formula, symmetry, case, functional, remark, result
Co1 F12 O4 Se2 V2, P3m1, "(011̄1) slab, from the bulk band edges", ML-hybrid DFT (HSE06), -, valence band maximum below the vacuum level 8.86 eV
As2 Hg1 Li4, R3̄m, -, ML-hybrid DFT (HSE06), -, estimated bandgap 1.20 eV
K1 Na2 O4 Ta1, P2₁/c, -, ML-DFT (r2SCAN), without LO-TO splitting, ω_max(Γ) 852 cm⁻¹
lead monosulfide, Fm3̄m, He interstitial, "an ML model of the study of a defect (r2SCAN+rVV10, against HSE06's band edges)", further charges may be stable, defect formation enthalpy at mid-gap EF under the growth conditions most favourable to the defect 1.28 eV
film of HfAl₃ on InGaAs₂(001), -, -, ML-DFT (r2SCAN), -, interfacial energy per unit area (γ_int) 0.79 J/m2
KNbO₃/BiGaO₃ heterojunction on LaInO₃(001), -, -, an ML model of a dielectric-dependent hybrid with spin–orbit coupling, this method failed a lab check, conduction band lineup (second layer measured from the first layer) 0.59 eV
GeAsSe(001) (Pnna) on a Sr₂PdO₃(001) (Immm) substrate, -, -, ML-r2SCAN+rVV10 with HSE06 band edges, -, valence band lineup (film measured from the substrate) -0.99 eV
N4 W1 Zn3, Pmn2₁, C replacing N, ML-hybrid DFT (HSE06), further charges may be stable, trap level Et − Ev (+/0) 0.47 eV
Zr27MgTe26, P-6m2, -, ML-DFT (r2SCAN), -, estimated bandgap 0.00 eV
a-Mg₀.₇₅Al₀.₁₉Sn₀.₀₆O₁.₁₅₅, -, -, ML-DFT (r2SCAN), a learned potential made the glass, dielectric constant κ (static) 10.2
a-Ge₅₇S₂₇Se₉Te₇, -, -, ML-r2SCAN+rVV10, a learned potential made the glass, energy of formation -0.06 eV/atom
Sc5PdGa2, I4/mcm, "Pd and Ga on each other's sites, charge: 0", ML-DFT (r2SCAN), -, site-exchange energy for two neighboring atoms 0.47 eV
P3 Re2 Ru1, Pnma, -, ML-DFT (r2SCAN), -, shear modulus μ 130 GPa
Cl3 K1 V1, P6₃/mmc, "(101̄0) slab, from the bulk band edges", ML-r2SCAN+U+rVV10, -, valence band maximum below the vacuum level 4.73 eV
V6GaP, Pm-3, -, ML-DFT (r2SCAN), -, compression modulus 200 GPa
K1 Mo5 O17 Pr1, I4̄, -, ML-DFT (r2SCAN), -, conduction-band effective mass 4.0 mₑ